According to ML-r2SCAN, non-crystalline iron-titanium-silicon-phosphorus (71 at.% Fe, 4 at.% Ti, 16 at.% Si and 9 at.% P) (remark: a learned potential made the glass; the modulus is about 15% above a fully relaxed glass's) has a Young's modulus (Y) of 155 GPa.

At the ML-r²SCAN+rVV10 level, germanium-tellurium-sulfur glass (22 at.% Ge, 21 at.% Te and 57 at.% S) (remark: a learned potential made the glass) shows a Young's modulus (Y) of 15.0 GPa.

According to ML-r²SCAN+rVV10, Zr26.9Ta5.5O67.6 glass (remark: a learned potential made the glass) has a Young's modulus (Y) of 133 GPa.

According to ML-r²SCAN+rVV10, amorphous La70Au30 oxynitride with 55% N (remark: a learned potential made the glass) has a Young's modulus (Y) of 67 GPa.

According to ML-r²SCAN+rVV10, amorphous Si65Y35 oxynitride with 29% N (remark: a learned potential made the glass) has a Young's modulus (Y) of 115 GPa.

At the ML-r²SCAN+rVV10 level, amorphous Ga56C44 oxide (remark: a learned potential made the glass) shows a Young's modulus (Y) of 65 GPa.

At the ML-r²SCAN+rVV10 level, germanium-arsenic-selenium glass (37 at.% Ge, 21 at.% As and 42 at.% Se) (remark: a learned potential made the glass) shows a Young's modulus (Y) of 28.6 GPa.

According to ML-r2SCAN, tungsten-hafnium-boron-phosphorus glass (47 at.% W, 12 at.% Hf, 12 at.% B and 29 at.% P) (remark: a learned potential made the glass; the modulus is about 15% above a fully relaxed glass's) has a Young's modulus (Y) of 205 GPa.

According to ML-r²SCAN+rVV10, amorphous Si88Al8Sc4 oxide (remark: a learned potential made the glass) has a Young's modulus (Y) of 69 GPa.

At the ML-r²SCAN+rVV10 level, Si19.8Al8.3Ti6.6O65.3 glass (remark: a learned potential made the glass) shows a Young's modulus (Y) of 75 GPa.

At the ML-r²SCAN+rVV10 level, Zr15Sn11.1In8.7O65.2 glass (remark: a learned potential made the glass) shows a Young's modulus (Y) of 125 GPa.

At the ML-r²SCAN+rVV10 level, arsenic-antimony-tellurium-selenium glass (10 at.% As, 27 at.% Sb, 41 at.% Te and 22 at.% Se) (remark: a learned potential made the glass) shows a Young's modulus (Y) of 19.9 GPa.

At the ML-r2SCAN level, cobalt-tantalum-boron glass (48 at.% Co, 5 at.% Ta and 47 at.% B) (remark: a learned potential made the glass; the modulus is about 15% above a fully relaxed glass's) shows a Young's modulus (Y) of 236 GPa.

According to ML-r²SCAN+rVV10, Sn22.8P6.7Na5.6O65 glass (remark: a learned potential made the glass) has a Young's modulus (Y) of 86 GPa.

According to ML-r²SCAN+rVV10, Si14Nb12.8Zr4.4O68.8 glass (remark: a learned potential made the glass) has a Young's modulus (Y) of 65 GPa.

At the ML-r²SCAN+rVV10 level, tantalum-antimony-tellurium-selenium glass (17 at.% Ta, 32 at.% Sb, 27 at.% Te and 24 at.% Se) (remark: a learned potential made the glass) shows a Young's modulus (Y) of 28.7 GPa.

According to ML-r²SCAN+rVV10, amorphous Al55Si37B8 oxide (remark: a learned potential made the glass) has a Young's modulus (Y) of 96 GPa.

At the ML-r²SCAN+rVV10 level, amorphous Al56Mo28Si16 oxide (remark: a learned potential made the glass) shows a Young's modulus (Y) of 89 GPa.

At the ML-r²SCAN+rVV10 level, amorphous Si64Y30W6 oxynitride with 20% N (remark: a learned potential made the glass) shows a Young's modulus (Y) of 102 GPa.

According to ML-r²SCAN+rVV10, amorphous Al38Co32Si30 oxide (remark: a learned potential made the glass) has a Young's modulus (Y) of 97 GPa.

According to ML-r²SCAN+rVV10, amorphous Zr57Al31Hf12 oxide (remark: a learned potential made the glass) has a Young's modulus (Y) of 146 GPa.

At the ML-r²SCAN+rVV10 level, amorphous Sn60Zn33Sb7 oxide (remark: a learned potential made the glass) shows a Young's modulus (Y) of 118 GPa.

At the ML-r²SCAN+rVV10 level, Al16.4Ti13Sr6.1Hf2.7O61.9 glass (remark: a learned potential made the glass) shows a Young's modulus (Y) of 110 GPa.

At the ML-r²SCAN+rVV10 level, amorphous La46Al31Ba23 oxide (remark: a learned potential made the glass) shows a Young's modulus (Y) of 69 GPa.

According to ML-r²SCAN+rVV10, tin-carbon glass (58 at.% Sn and 42 at.% C, density 2.090 g/cm³) (remark: a learned potential made the glass) has a Young's modulus (Y) of 74 GPa.

At the ML-r²SCAN+rVV10 level, amorphous Nb38Sn22Mg21Ta19 oxide (remark: a learned potential made the glass) shows a Young's modulus (Y) of 97 GPa.

At the ML-r²SCAN+rVV10 level, amorphous Si77Sr23 oxynitride with 39% N (remark: a learned potential made the glass) shows a Young's modulus (Y) of 102 GPa.

According to ML-r2SCAN, non-crystalline iron-zirconium-boron (71 at.% Fe, 21 at.% Zr and 8 at.% B) (remark: a learned potential made the glass; the modulus is about 15% above a fully relaxed glass's) has a Young's modulus (Y) of 121 GPa.

According to ML-r²SCAN+rVV10, amorphous Ge19As5S76 (remark: a learned potential made the glass) has a Young's modulus (Y) of 11.7 GPa.

At the ML-r²SCAN+rVV10 level, Al15.1In12.9Mg8.6Zn6.5O57 glass (remark: a learned potential made the glass) shows a Young's modulus (Y) of 117 GPa.

At the ML-r²SCAN+rVV10 level, Ti19.5B12.8Si3.2O64.5 glass (remark: a learned potential made the glass) shows a Young's modulus (Y) of 79 GPa.

At the ML-r2SCAN level, amorphous Si63Ti28Zr9 (remark: a learned potential made the glass; the modulus is about 15% above a fully relaxed glass's) shows a Young's modulus (Y) of 142 GPa.